Estimates, from a fitted model

Columns: ML-estimated melting point T_m [K]; ML-estimated volume modulus [GPa]
Na9Ge4: 833 23
NaBCl4: 394 11
BrF: 250 10
Tl2SnI6: 626 15
SnHg: 426 43
In2AgS3I: 1054 30
Ca3Co12Rh4: 1502 130
OsBr4: 503 13